Estimates for ideal, clean interfaces

compound	functional	remark	ideal work of separation (W_sep) [J/m2]
I4/mmm TiGa3(112) on Fd-3m LuIr2(110)	ML-r²SCAN+rVV10	-	3.9
BaI₂(100) [Pnma] covered by Cu₂CdSnS₄(001) [I4̄2m]	ML-r²SCAN+rVV10	-	0.3
CaI₂(0001) [P3̄m1] covered by LuRh₂(111) [Fd3̄m]	ML-r²SCAN+rVV10	this method failed a lab check: work of separation	0.5
Ti₂InN(0001) [P6₃/mmc] covered by NbSe₂(0001) [P6₃/mmc]	ML-r²SCAN+rVV10	-	2.9
Ca₃SiO(110) [Pnma] covered by BaZnO₂(101̄0) [P3₁21]	ML-r²SCAN+rVV10	-	1.6
AlGaAs₂(100) [P4̄m2] [zincblende (110)] covered by HfTe₃(001) [P2₁/m]	ML-r²SCAN+rVV10	this method failed a lab check: work of separation	0.5
P4/mmm K2PdCl4(001) on F-43m InP(110)	ML-r²SCAN+rVV10	-	0.2
HoRh(111) [Pm3̄m] covered by B₁₃C₂(0001) [R3̄m]	ML-r²SCAN+rVV10	-	4.1
R-3c GaF3(01-12) on C2/c LiTa3O8(110)	ML-r²SCAN+rVV10	-	0.8
P42/nmc ZrO2(100) on I41/a SrZnF4(001)	ML-r²SCAN+rVV10	-	1.4
As₂Se₃(010) [P2₁/c] covered by NbSi₂(0001) [P6₂22]	ML-r²SCAN+rVV10	this method failed a lab check: work of separation	1.2
Ta(110) [Im3̄m] covered by W₂C(010) [Pbcn]	ML-r²SCAN+rVV10	-	5.7
CoSn₂(101) [I4/mcm] covered by LiGa(100) [Fd3̄m]	ML-r²SCAN+rVV10	-	1.3
Fm-3m PbTe(110) on I4/mmm Ca4Bi2O(001)	ML-r²SCAN+rVV10	-	0.5
Pm-3m Fe4N(110) on Fm-3m CeO2(110)	ML-r²SCAN+rVV10	this method failed a lab check: work of separation	3.2
SrHfO₃(001) [Pnma] covered by CsPbBr₃(100) [Pm3̄m]	ML-r²SCAN+rVV10	-	0.8
InSe(0001) [P6̄m2] covered by Ni₂In₃(011̄1) [P3̄m1]	ML-r²SCAN+rVV10	this method failed a lab check: work of separation	0.5
V₃B₄(110) [Immm] covered by NbN(100) [Fm3̄m]	ML-r²SCAN+rVV10	-	4
ZnS(110) [F4̄3m] covered by Pd(100) [Fm3̄m]	ML-r²SCAN+rVV10	this method failed a lab check: work of separation	1.8
MnPS₃(001) [C2/m] covered by ZnFe₂O₄(111) [Fd3̄m]	ML-r²SCAN+rVV10	-	0.4
KCl(100) [Fm3̄m] covered by BeTe(110) [F4̄3m]	ML-r²SCAN+rVV10	-	0.2
ScNi₂(111) [Fd3̄m] covered by PdCoO₂(0001) [R3̄m]	ML-r²SCAN+rVV10	-	5.5
InAs(111)A [F4̄3m] covered by Ti₃O(0001) [P3̄1c]	ML-r²SCAN+rVV10	this method failed a lab check: work of separation	2.6
In(001) [I4/mmm] covered by ThN(111) [Fm3̄m]	ML-r²SCAN+rVV10	-	2.3
YB₂(101̄1) [P6/mmm] covered by TiSi(210) [Pnma]	ML-r²SCAN+rVV10	-	2.2
Cu(111) [Fm3̄m] covered by Ru(101̄1) [P6₃/mmc]	ML-r²SCAN+rVV10	-	4
Ti₅Se₄(100) [I4/m] covered by LaMg₂(110) [Fd3̄m]	ML-r²SCAN+rVV10	-	1.2
Cmcm Hf3AlN(001) on Fm-3m MgO(100)	ML-r²SCAN+rVV10	this method failed a lab check: work of separation	0.9
MgSiAs₂(100) [I4̄2d] covered by SrMg(110) [Pm3̄m]	ML-r²SCAN+rVV10	this method failed a lab check: work of separation	1.9
NbPd₃(112) [I4/mmm] covered by ZrGe(010) [Pnma]	ML-r²SCAN+rVV10	-	3.3
Imm2 Cu2GeTe3(121) on C2/c SnNb2O6(100)	ML-r²SCAN+rVV10	this method failed a lab check: work of separation	0.4
MgCl₂(0001) [P3̄m1] covered by RuAl(111) [Pm3̄m]	ML-r²SCAN+rVV10	this method failed a lab check: work of separation	0.5